ML-r²SCAN gives C$_{12}$H$_{21}$NO (space group P2$_1$, No. 4) an electron effective mass m* of 5 m₀.

ML-r²SCAN+rVV10 predicts that monoclinic C3H4ClCdN3S (space group P21/c) has an electron effective mass m* of 4 m₀.

ML-r²SCAN+U gives MnFeLa$_2$Sr$_2$O$_8$ (space group Pmn2$_1$, No. 31) an electron effective mass m* of 1.4 m₀.

ML-r²SCAN gives Ba2H2S (space group P-3m1) an electron effective mass m* of 0.6 m₀.

ML-r²SCAN predicts that Th$_2$CsAsPN (space group P$\bar{3}$m1, No. 164) has an electron effective mass m* of 0.6 m₀.

ML-r²SCAN gives RbFr$_2$SiF$_7$ (space group Cmmm, No. 65) an electron effective mass m* of 0.5 m₀.

ML-r²SCAN+rVV10 gives Ag$_6$Ta$_3$Dy$_4$Na$_3$Se$_7$S$_{11}$ (space group P$\bar{1}$, No. 2) an electron effective mass m* of 1.8 m₀.

ML-HSE06 with spin-orbit coupling where it matters, over all directions predicts that CaAl2O4 (space group R-3m) has an electron effective mass m* of 0.4 m₀.

ML-r²SCAN+rVV10 gives C$_{14}$H$_{20}$ZnN (space group P2$_1$/m, No. 11) an electron effective mass m* of 6 m₀.

ML-r²SCAN+rVV10 predicts that GeS$_2$O$_8$ (space group C2/c, No. 15) has an electron effective mass m* of 0.9 m₀.

ML-r²SCAN gives Zn3HgTe4 (space group P212121) an electron effective mass m* of 0.10 m₀.

ML-r²SCAN gives CsTlTeAuSe$_3$ (space group P1, No. 1) an electron effective mass m* of 0.6 m₀.